Source of all values: a machine-learned model estimating the named method's output, not calculations or measurements. Some random noise has been added.

For reference, the surrogate r2SCAN work of separation (relaxed, with the impurity staying on whichever surface gives the lower energy) for Pb(111)/Sr-ended cubic perovskite-type SrVO3(001) with C at 2.7 atoms per nm² between film and substrate (remark: not checked against measurements) is about 0.4 J/m².
Modelling an overlayer of Ce(111) on PtCoO2(11-20) (delafossite structure) with B at a coverage of 1.00 ML at the buried interface (remark: this method has passed no lab check, and failed one on pairs that react) with surrogate r2SCAN+rVV10, one finds that the relaxed work of separation is 4.26 J/m².
Entry for Pb(111) bonded to Al-ended Ti2AlC(0001) (211 MAX structure) with S at 1/4 monolayer coverage in between (remark: not checked against measurements): surrogate r2SCAN relaxed separation work (lower of the values for leaving the impurity on the film or on the substrate) = about 0.4 J/m2.
The surrogate r2SCAN+rVV10 relaxed separation work for a layer of Mo(110) on a substrate of HfO2(001) (tetragonal zirconia structure) with O at 1/3 monolayer coverage sandwiched between them (remark: this method failed a lab check: a work of adhesion's change between two substrates) is about 2.15 J/m².
